Machine-learning estimates, not calculations

crystal; theory; remark; W_sep [J/m2]
Pnma PtSi(100) on I-42d MgGeP2(001); ML-predicted r2SCAN+rVV10; this method failed a lab check: work of separation; 2.09
film of Tl(0001) on CaF₂(111); ML-predicted r2SCAN+rVV10; this method failed a lab check: work of separation; 0.32
Pm-3m KZnF3(110) on F-43m CdS(110); ML-predicted r2SCAN+rVV10; -; 0.87
film of CuAl₂(110) on SrCu₂O₂(101); ML-predicted r2SCAN+rVV10; this method failed a lab check: work of separation; 1.52
film of YSe(100) on CoAl₂O₄(100); ML-predicted r2SCAN+rVV10; this method failed a lab check: work of separation; 2.56
P-6m2 TaN(10-11) on R-3m KLaO2(10-14); ML-predicted r2SCAN+rVV10; this method failed a lab check: work of separation; 1.88
interface between CuAu(101) and TiO₂(110) (rutile type); ML-predicted r2SCAN+rVV10; this method failed a lab check: a work of adhesion's change between two substrates; 0.98
film of Mn₂Au(001) on TaSi₂(101̄0); ML-predicted r2SCAN+rVV10; -; 3.53